These calculated values have been blurred a little, so none is exact.

Applied to Al on In's site next to Hf on In's site in bixbyite In2O3 (Ia-3), approximate PBE0 gives the binding energy E_b for (Al_In–Hf_In)^{+} from Al_In^{0} + Hf_In^{+} (energy released on pairing) as about -0.09 eV.
Approximate PBE0 puts the binding energy E_b for (La_Hf–Zr_Hf)^{+} from La_Hf^{+} + Zr_Hf^{0} (energy released on pairing) for La on Hf's site next to Zr on Hf's site in HfO2 (Pca21) (remark: the host may rearrange around La_Hf–Zr_Hf(+1); the host may rearrange around La_Hf(+1)) at -0.09 eV.
Question: For the Si–Si complex (SiHf–SiHf) in ferroelectric orthorhombic hafnium(IV) oxide, what is the binding energy E_b for (Si_Hf–Si_Hf)^{2-} from Si_Hf^{-} + Si_Hf^{-} (energy released on pairing) in approximate PBE0? Answer: 2.2 eV.
The table lists the approximate r2SCAN binding energy E_b for (Cu_Ga–Ga_As)^{2-} from Cu_Ga^{-} + Ga_As^{-} (energy released on pairing) for the Ga–Cu complex (GaAs–CuGa) in zinc-blende gallium monoarsenide (remark: Cu_Ga–Ga_As can rearrange into a lower defect) as about 1.2 eV.
Here the binding energy E_b for (As_Si–F_i)^{2+} from As_Si^{+} + F_i^{+} (energy released on pairing) for the F–As complex (F_i–As_Si) in diamond cubic elemental silicon (Fd-3m) is given by approximate HSE06 as -0.05 eV.
Our approximate PBE0 estimate of the binding energy E_b for (Ge_Al–Zr_Al)^{-} from Ge_Al^{-} + Zr_Al^{0} (energy released on pairing) for the Zr–Ge complex (ZrAl–GeAl) in corundum (aluminum(III) oxide) is 0.46 eV.
When a selenium divacancy (VSe–VSe) in 2H-tungsten(IV) selenide is treated with approximate HSE06, the binding energy E_b for Fermi energy at mid-gap (energy released on pairing) is 0.72 eV.
The approximate r2SCAN number for the binding energy E_b for (Mg_In–Se_P)^{0} from Mg_In^{-} + Se_P^{+} (energy released on pairing) of Mg on In's site next to Se on P's site in zinc-blende InP (F-43m) is about 1.10 eV.
